These calculated values have been blurred a little, so none is exact

Formula & Symmetry & System & Theory & Remark & Result \\
\hline
wurtzite GaN & - & single Si atom replacing Ga immediately neighbouring the Ca-on-Ga substitution & approximate HSE06 & - & binding energy (positive if they attract) (Ca_Ga(-1) + Si_Ga(+1) → Ca_Ga–Si_Ga(0)) 0.54 eV \\
monoclinic HfO2 & - & Zr substituting for Hf next to a Zr_Hf substitution & approximate HSE06 & - & neutral-state association energy -0.33 eV \\
4H-SiC & - & Mg_Si-Mg_Si complex & approximate HSE06 & Mg_Si–Mg_Si can rearrange into a lower defect & pair binding energy at total charge 0 0.15 eV \\
bixbyite In2O3 & - & Ti_In-H_i pair & approximate HSE06 & - & charge-conserving binding energy for Ti_In(+1) + H_i(+1) → Ti_In–H_i(+2) 0.24 eV \\
alpha-Al2O3 & - & Ca replacing an Al atom paired with substitutional F on the O sublattice & approximate HSE06 & - & binding energy with pair and constituents neutral 7.73 eV \\
diamond cubic Si & Fd-3m & Zn on Si's site next to Zn on Si's site & approximate HSE06 & - & binding energy with the Fermi level at the conduction band's bottom 0.58 eV \\
baddeleyite (ZrO2) & - & Sc substituting for Zr adjacent to a vacancy left by a missing O atom & approximate HSE06 & - & neutral complex dissociation energy 3.81 eV \\
alpha-quartz SiO2 & P3221 & Hf_Si-P_Si pair & approximate HSE06 & Hf_Si–P_Si(-1) has rearranged away from the named sites; the host may rearrange around Hf_Si–P_Si(-1) & energy lowering upon pairing, Hf_Si(0) + P_Si(-1) → Hf_Si–P_Si(-1) 1.45 eV \\
wurtzite ZnO & P63mc & nearest-neighbour configuration of the Zn monovacancy and the Li-on-Zn substitution & approximate HSE06 & Li_Zn probably holds its hole too weakly here & binding energy of the complex formed via Li_Zn(-1) + v_Zn(0) → Li_Zn–v_Zn(-1) 0.03 eV \\
cubic GaP & - & substitutional nitrogen on the phosphorus sublattice paired with oxygen substituting for phosphorus & approximate HSE06 & - & pair binding energy (N_P(0) + O_P(-1) → N_P–O_P(-1)) 0.58 eV \\
crystalline InGaZnO4, with Ga and Zn ordered in rows & - & complex of the N_O substitutional defect and N at a site normally held by O at nearest-neighbour separation & approximate HSE06 & N_O–N_O(+4) can rearrange into a lower defect; N_O–N_O(+4) may not be converged; N_O(+4) may not be converged & binding energy (positive if they attract) (N_O(0) + N_O(+4) → N_O–N_O(+4)) 3.11 eV \\
h-BN & - & vacancy on the N sublattice and the Be_B substitutional defect side by side & approximate HSE06 & - & binding energy of the complex formed via Be_B(-1) + v_N(+1) → Be_B–v_N(0) 3.2 eV \\
rutile SnO2 & P42/mnm & Nb_Sn substitutional defect as a nearest neighbour of Al at a site normally held by Sn & approximate HSE06 & - & binding energy for E_F pinned at the valence band's top 0.06 eV \\
zinc-blende ZnS & F-43m & complex of sodium at a zinc site and a zinc vacancy & approximate HSE06 & the host may rearrange around Na_Zn–v_Zn(0); Na_Zn–v_Zn can rearrange into a lower defect; the host may rearrange around v_Zn(+1) & charge-conserving binding energy for Na_Zn(-1) + v_Zn(+1) → Na_Zn–v_Zn(0) 0.79 eV \\
C & Fd-3m & one As atom in place of a host C atom as a nearest neighbour of one Sn atom in place of a host C atom & approximate HSE06 & As_C–Sn_C(0) may not be converged & binding energy (Fermi level at the conduction band's bottom) -2.1 eV \\
HfZrO4 & Pc & N on O's site next to Y on Zr's site, an ordered alloy & approximate HSE06 & - & binding energy of the pair in charge state +1 0.87 eV \\